A fitted model's guesses for materials that may not exist:

## La₃NdYIn₃O₁₂ (R3̄c), temperature: 300
ML-r²SCAN results
mean lattice thermal conductivity with one isotope of each element at 300 K by the Boltzmann equation in r2SCAN: 2.30 W/(m K)

## Ga2Cu2Ag6Pt3Au2 (F-43m)
ML-r²SCAN results
plasma frequency: 5.97 eV

## single-layer bismuth oxychloride/gold(100) interface
ML-r²SCAN+rVV10 with HSE06 band edges results
remark: this method failed a lab check
electron barrier: 0.00 eV

## Ba2SrO3 (Immm), N on O's site
ML-r²SCAN with HSE06 band edges results
remark: further charges may be stable
transition level above valence band (0/-1): 2.19 eV

## (100) ZnSn₂Sb₃ surface (P4̄m2)
ML-RPBE results
adsorption energy of H by RPBE: 0.11 eV

## BaZnPtTe₃ (P2/m)
ML-HSE results
electronic permittivity: 8.7

## gallium arsenide (100)/RuGa interface
ML-r²SCAN results
interface energy: 0.91 J/m²

## melt-quenched amorphous zirconium oxynitride (N/(N+O) = 0.11)
ML-r²SCAN+rVV10 results
remark: a learned potential made the glass
density: 5.53 g/cm³

## amorphous Si61Y34Mg5 oxide
ML-HSE results
remark: a learned potential made the glass
estimated gap with tail states: 5.77 eV

## Cs2PbTa2O7 (Imm2)
ML-r²SCAN results
static dielectric constant: 38.8

## GdPdSn₂ (P4/nmm)
ML-r²SCAN results
plasma frequency: 4.29 eV

## melt-quenched amorphous boron barium magnesium oxynitride (Ba/(B+Ba+Mg) = 0.28, Mg/(B+Ba+Mg) = 0.07, N/(N+O) = 0.42)
ML-r²SCAN with HSE06's shift results
remark: a learned potential made the glass; this method failed a lab check
estimated Tauc gap: 4.37 eV

## YScO3/BiAl0.75Sc0.25O3 on BiAl0.75Sc0.25O3(001)
an ML model of a dielectric-dependent hybrid+SOC results
remark: this method failed a lab check
hole barrier from the first layer into the second: -0.92 eV

## CH₁₀GaFN₂O₆P₂ (Cmcm), O-on-F antisite defect
ML-r²SCAN+rVV10 with HSE06 band edges results
remark: further charges may be stable
transition level above valence band (+1/0): 0.38 eV

## single-layer MoSi₂N₄/silver(111) interface
ML-r²SCAN+rVV10 results
unrelaxed work of separation: 0.45 J/m²

## Sr₃Zn on a-ZrO₂
ML-r²SCAN results
remark: a learned potential made the glass
unrelaxed work of separation: 3.01 J/m²

## antimony(0001) bonded to Sn-terminated calcium stannate (010) (orthorhombic perovskite structure)
ML-r²SCAN+rVV10 results
remark: this method failed a lab check
work of separation: 0.57 J/m²

## Pm3̄m VIr₃(100)/F4̄3m cadmium sulfide (100) Schottky contact
ML-r²SCAN+rVV10 with HSE06 band edges results
remark: this method failed a lab check
electron barrier: 0.82 eV

## (112̄3) Nb₂₄CuPd₇ surface (R3m)
ML-r²SCAN results
surface energy: 2.41 J/m2

## single-layer bismuth oxychloride/Pt₃Sn(111) interface
ML-r²SCAN+rVV10 results
unrelaxed work of separation: 0.34 J/m²

## single-layer platinum diselenide/Cu₃Au(111) interface
ML-r²SCAN+rVV10 with HSE06 band edges results
remark: this method failed a lab check
electron barrier: 0.87 eV

## I-4 Ni3P(100) on P63/mmc CuAlO2(10-10)
ML-r²SCAN+rVV10 with HSE06 band edges results
remark: this method failed a lab check
electron barrier: 1.63 eV

## La(111) on NaF(110) (rock salt structure)
ML-r²SCAN+rVV10 with HSE06 band edges results
electron barrier: 1.56 eV

## MgTl₃Zn₂Cu₉Se₃S₆ (C2)
ML-TASK results
estimated band gap: 1.28 eV